Rough figures, taken from calculations and perturbed at random.

Result for CaSe (100) on SiSe2 (010), approximate r²SCAN+rVV10 with HSE06 band edges level, band offset CBM(CaSe) − CBM(SiSe2): about 1.26 eV.
Method: approximate r²SCAN+rVV10 with HSE06 band edges; property: band offset CBM(DyCl3) − CBM(BaTiO3); structure: DyCl3 (001) on orthorhombic perovskite BaTiO3 (100) (remark: 4f levels left out); value: about -0.5 eV.
The approximate r²SCAN+rVV10 with HSE06 band edges prediction for the band offset CBM(LaScO3) − CBM(AlInP2) of Pnma LaScO3(100) on P-4m2 AlInP2(112) [zincblende (110)] is about 1.1 eV.
With the approximate r²SCAN+rVV10 with HSE06 band edges functional, the band offset CBM(Ca3V2O8) − CBM(FeSe2) for C2/m Ca3V2O8(100) on Pnnm FeSe2(001) works out to about -0.36 eV.
With the approximate r²SCAN+rVV10 with HSE06 band edges functional, the band offset CBM(YNiSb) − CBM(LaSF) for YNiSb (100) on LaSF (001) works out to about 0.59 eV.
Applied to Ia-3 Dy2O3(110) on P-4m2 Ga2AsP(112) [zincblende (110)] (remark: 4f levels left out), approximate r²SCAN+rVV10 with HSE06 band edges gives the band offset CBM(Dy2O3) − CBM(Ga2AsP) as about 0.8 eV.
The value we adopt for the approximate r²SCAN+rVV10 with HSE06 band edges band offset CBM(La2Pd2O5) − CBM(SiO2) of La2Pd2O5 (111) on SiO2 (100) (I-42d) is -2.39 eV.
For a system consisting of Ba2TiO4 (10-1) on GaSb (110), the approximate r²SCAN+rVV10 with HSE06 band edges band offset CBM(Ba2TiO4) − CBM(GaSb) is about 1.9 eV.
Density functional theory with approximate r²SCAN+rVV10 with HSE06 band edges puts the band offset CBM(GaN) − CBM(P) for hexagonal GaN (11-20) on P (010) at about 1.4 eV.
